# Learned estimates of DFT results

ML-DFT (r2SCAN) run on Co4Si2GeRu8 (space group I4/m) finished: lowest plasmon excitation energy = 21.7 eV
ML-DFT (r2SCAN) run on La2PtPd3 (space group Pmm2) finished: lowest plasmon excitation energy = 9.5 eV
ML-DFT (r2SCAN) run on intermetallic V6BePd (space group Pm) finished: lowest plasmon excitation energy = 14.9 eV
ML-DFT (r2SCAN) run on intermetallic SrVPd4Sn2 (space group R-3m) finished: lowest plasmon excitation energy = 12.3 eV
ML-DFT (r2SCAN) run on barium zirconium silicide (Ba2Zr5Si4) (space group C2/m) finished: lowest plasmon excitation energy = 13.5 eV
ML-DFT (r2SCAN) run on LuMn2CoB4Te (space group P312) finished: lowest plasmon excitation energy = 18.9 eV
ML-DFT (r2SCAN) run on Ba5RuIr4 (space group P4/mmm) finished: lowest plasmon excitation energy = 8.7 eV
ML-DFT (r2SCAN) run on intermetallic Ti2NbAu (space group P4/mmm) finished: lowest plasmon excitation energy = 12.7 eV